Machine-learning estimates, not calculations

Task: estimate the ML-estimated r2SCAN+rVV10 result for I4/mmm Y2BiO2(103) on Fm-3m Th(100).
Answer: work of separation per unit area 1.63 J m-2

Task: estimate the ML-estimated r2SCAN+rVV10 result for Cd(0001) covered by V<sub>2</sub>C(010).
Answer: work of separation per unit area 2.04 J m-2

Task: estimate the ML-estimated r2SCAN+rVV10 result for BiI<sub>3</sub>(01-12) covered by Pd<sub>4</sub>Se(110) (remark: this method failed a lab check: work of separation).
Answer: work of separation per unit area 1.49 J m-2

Q: What does ML-estimated r2SCAN+rVV10 give for SrCaGe(001) covered by IrSi(101) (remark: this method failed a lab check: work of separation)?
A: The work of separation per unit area is 1.94 J m-2.

Task: estimate the ML-estimated r2SCAN+rVV10 result for the interface between La(001) and matlockite-structured LaOBr(001) (remark: this method failed a lab check: a work of adhesion's change between two substrates).
Answer: interface separation energy 0.62 J m-2

Task: estimate the ML-estimated r2SCAN+rVV10 result for the interface between Y(0001) and Y-terminated aluminium diboride-structured YB<sub>2</sub>(0001) (remark: this method has passed no lab check, and failed one on pairs that react).
Answer: interface separation energy 1.92 J m-2

Task: estimate the ML-estimated r2SCAN+rVV10 result for TiAl<sub>3</sub>(001) covered by TbMg(100).
Answer: work of separation per unit area 2.97 J m-2

Q: What does ML-estimated r2SCAN+rVV10 give for the interface between Ce(001) and rhombohedral trifluoride-structured AlF<sub>3</sub>(10−10) (remark: this method failed a lab check: a work of adhesion's change between two substrates)?
A: The interface separation energy is 1.47 J m-2.

Task: estimate the ML-estimated r2SCAN+rVV10 result for Pnma YScO3(100) on P31c Si3N4(10-10).
Answer: work of separation per unit area 3.11 J m-2

Task: estimate the ML-estimated r2SCAN+rVV10 result for I4/mcm Ta2Si(101) on R-3m CsICl2(01-12) (remark: this method failed a lab check: work of separation).
Answer: work of separation per unit area 2.12 J m-2

Q: What does ML-estimated r2SCAN+rVV10 give for RbLaO<sub>2</sub>(0001) covered by hexagonal La(0001) (remark: this method failed a lab check: work of separation)?
A: The work of separation per unit area is 0.26 J m-2.

Task: estimate the ML-estimated r2SCAN+rVV10 result for ZrNi<sub>3</sub>(10-10) covered by TaB<sub>2</sub>(10-11).
Answer: work of separation per unit area 4.24 J m-2